Crystal & Symmetry & System & Functional & Remark & Result \\
\hline
ErTi6ZnBi2 & Pm-3 & - & ML-DFT-PBEsol & - & formation energy -0.17 eV per atom \\
Cs3In8Zr4O8N8 & P321 & (0001)-oriented surface & ML-DFT-r2SCAN & - & WF 1.84 eV \\
AlSi3N & Cc & - & ML-DFT-r2SCAN & - & bulk modulus K 113 GPa \\
YRh5 on β-Ga2O3(-201) & - & - & ML-DFT-r2SCAN & - & interface energy per unit area -0.29 J/m2 \\
amorphous Ga23In6Se71 & - & - & ML-r2SCAN with HSE06's shift & a learned potential made the glass; this method failed a lab check & predicted Tauc band gap 1.39 eV \\
BaPtO3 & Pbca & - & ML-DFT-r2SCAN & - & formation energy -1.72 eV per atom \\
Cs3LiGa4H13 & C2/c & temperature: 300 K & ML-DFT-r2SCAN & - & kL (no isotope scattering) 0.59 W/m·K \\
W4Ni & Fmmm & (113) surface & ML-DFT-r2SCAN & - & WF 4.86 eV \\
K(110) in contact with YF3(001) & - & - & ML-r2SCAN+rVV10 & this method failed a lab check & ideal work of separation 0.53 J/m2 \\
SmZnB5O10 & P21/c & - & ML-DFT-r2SCAN & 4f levels left out & predicted electronic band gap 5.86 eV \\
HoOCl & Pmmn & (010)-oriented surface & ML-RPBE & - & E_ads of CO (RPBE) 0.04 eV \\
amorphous Al78Ga12B10 oxide & - & - & ML-r2SCAN with HSE06's shift & a learned potential made the glass; this method failed a lab check & predicted Tauc band gap 5.10 eV \\
CsLaO2 & P63/mmc & - & ML-r2SCAN+U & - & bulk modulus K 70 GPa \\
MnGe2Br6 & Pa-3 & - & ML-r2SCAN, quasi-harmonic to first order & - & r²SCAN orientation-averaged coefficient of linear thermal expansion at 300 K 27.8 10⁻⁶/K \\
Hf3Te2(001)/AlN(11-20) interface & - & - & ML-r2SCAN+rVV10 with HSE06 band edges & this method failed a lab check & Schottky barrier to the conduction band 3.49 eV \\
Ga3LuO6 & Cmc21 & (110) surface & ML-r2SCAN+rVV10 & - & IP 6.82 eV \\
Pt6CuPb & Fm-3m & - & ML-DFT-HSE06 & - & predicted electronic band gap 0.00 eV \\
BiCuMo2S8 & C2/m & (201)-oriented surface & ML-r2SCAN+rVV10 & - & IP 5.66 eV \\
NiRh3Si4 & R3m & paired Rh-on-Ni and Ni-on-Rh antisites, charge: 0 & ML-DFT-r2SCAN & - & antisite pair formation energy (nearby sites) -0.08 eV \\
Ga0.375In0.625As/Hg0.3125Zn0.4375Cd0.125Mg0.125Te interface (substrate: InP(001)) & - & - & ML-HSE06 + SOC & this method failed a lab check & VBO (In0.625Ga0.375As − Hg0.3125Zn0.4375Cd0.125Mg0.125Te) -0.34 eV \\
Ra2CeTaO6 & C2/m & - & ML-r2SCAN+U & - & hole mass 25.0 m_e \\
β-In0.5Al1.5O3/β-In0.25Al0.75GaO3 interface (substrate: β-Ga2O3(001)) & - & - & an ML model of a dielectric-dependent hybrid + SOC & this method failed a lab check & CBO (β-Al0.75In0.25GaO3 − β-Al1.5In0.5O3) -0.36 eV \\
bilayer PbS & - & - & ML-r2SCAN+rVV10 & this method failed a lab check & W_sep 0.388 J/m2 \\
amorphous Si2Se98 & - & - & ML-r2SCAN+rVV10 & a learned potential made the glass & density (d) 4.13 g/cc \\
LaAlN2 & Cmcm & - & ML-DFT-r2SCAN & - & predicted electronic band gap 1.33 eV \\
amorphous In11Ge37Se52 & - & - & ML-DFT-r2SCAN & a learned potential made the glass & εs 20.1 \\
Zr11Ti4Be4N19 & P-4 & - & ML-DFT-r2SCAN & - & shear elastic modulus 176 GPa \\
stack with a mixed oxide of lead (75%) and technetium (25%) between amorphous SiO2 and amorphous HfO2 & - & - & ML-DFT-r2SCAN & a learned potential made the glass; this method failed a lab check; the HfO2 is largely crystalline & change in threshold voltage -0.723 V \\
Hf2TaSi2 & P4/mbm & (211) surface & ML-DFT-r2SCAN & - & E_surf 2.38 J/m2 \\
amorphous (Al2O3)0.424(B2O3)0.176(SiO2)0.224(CaO)0.176 & - & - & ML-DFT-r2SCAN & a learned potential made the glass & εs 6.92 \\
SrY2F8 & C2/m & (401)-oriented surface & ML-DFT-r2SCAN & - & IP 8.91 eV \\
Zn3Ag2Ge4Te5Se4 & P-1 & Ag antisite on the Zn site (Ag(Zn)), at the chemical potential limit most favorable to the defect & ML-r2SCAN with HSE06 band edges & further charges may be stable & defect formation energy E^f for a mid-gap Fermi level 0.01 eV \\